Surrogate-model predictions for possibly hypothetical materials (not simulated directly)

Calculations on Ca3SnO(100) on top of Mo(100) with ML-r2SCAN+rVV10 (remark: this method failed a lab check) yield a work of separation of 2.1 J/m². With ML-r2SCAN+rVV10, we obtain for I-42d ZnGeAs2(110) on I4/mmm Bi2O2Se(103) (remark: this method failed a lab check) a work of separation of 0.8 J/m². With ML-r2SCAN+rVV10, we obtain for NbSe2(0001) on top of NbO2(100) (remark: this method failed a lab check) a work of separation of 0.7 J/m². With ML-r2SCAN+rVV10, we obtain for Zr3GeO8(001) on top of TiP2S6(110) (remark: this method failed a lab check) a work of separation of 0.4 J/m². Calculations on TiRe(100) on top of hexagonal BN(0001) with ML-r2SCAN+rVV10 (remark: this method failed a lab check) yield a work of separation of 1.0 J/m². With ML-r2SCAN+rVV10, we obtain for NbIr(101) on top of NaCl(110) (remark: this method failed a lab check) a work of separation of 0.8 J/m². Calculations on KDyS2(10-14) on top of WSe2(0001) with ML-r2SCAN+rVV10 (remark: this method failed a lab check) yield a work of separation of 0.3 J/m². Calculations on P63/mmc Re(0001) on R-3m RbNdO2(10-14) with ML-r2SCAN+rVV10 (remark: this method failed a lab check) yield a work of separation of 1.1 J/m². With ML-r2SCAN+rVV10, we obtain for RbN3(100) on top of YNi2(100) (remark: this method failed a lab check) a work of separation of 1.2 J/m². Calculations on CuAl(001) on top of ZrGe(110) with ML-r2SCAN+rVV10 (remark: this method failed a lab check) yield a work of separation of 2.6 J/m². With ML-r2SCAN+rVV10, we obtain for ZnSe(110) on top of BaWO4(001) (remark: this method failed a lab check) a work of separation of 0.5 J/m². With ML-r2SCAN+rVV10, we obtain for Ir(111) on top of CaMoO4(001) (remark: this method failed a lab check) a work of separation of 0.9 J/m². Calculations on Na(100) on top of LaPb3(110) with ML-r2SCAN+rVV10 (remark: this method failed a lab check) yield a work of separation of 0.9 J/m². With ML-r2SCAN+rVV10, we obtain for BaO(100) on top of BaSnO3(110) (remark: this method failed a lab check) a work of separation of 0.6 J/m². Calculations on Fm-3m Ag(110) on Pn-3m SiC2N4(110) with ML-r2SCAN+rVV10 (remark: this method failed a lab check) yield a work of separation of 0.5 J/m². With ML-r2SCAN+rVV10, we obtain for Zr2Se(010) on top of rhombohedral CuAlO2(11-20) (remark: this method failed a lab check) a work of separation of 2.0 J/m². With ML-r2SCAN+rVV10, we obtain for Pnnm NiSb2(101) on P63/mmc NiSb(10-11) (remark: this method failed a lab check) a work of separation of 1.9 J/m². Calculations on BaMoO3(111) on top of Pd(111) with ML-r2SCAN+rVV10 (remark: this method failed a lab check) yield a work of separation of 3.5 J/m². Calculations on WP2(021) on top of CdCN2(01-12) with ML-r2SCAN+rVV10 (remark: this method failed a lab check) yield a work of separation of 0.7 J/m². With ML-r2SCAN+rVV10, we obtain for P63/mmc Ti(0001) on C2/m Nb6C5(021) (remark: this method failed a lab check) a work of separation of 4.7 J/m². With ML-r2SCAN+rVV10, we obtain for CsCl(110) on top of PbSe(110) (remark: this method failed a lab check) a work of separation of 0.3 J/m². Calculations on AgBr(100) on top of YNiBi(110) with ML-r2SCAN+rVV10 (remark: this method failed a lab check) yield a work of separation of 1.4 J/m². With ML-r2SCAN+rVV10, we obtain for Cu3TaS4(100) on top of Mg2PN3(100) (remark: this method failed a lab check) a work of separation of 1.0 J/m². Calculations on PbTe(100) on top of rhombohedral Ga2O3(01-12) with ML-r2SCAN+rVV10 (remark: this method failed a lab check) yield a work of separation of 0.6 J/m².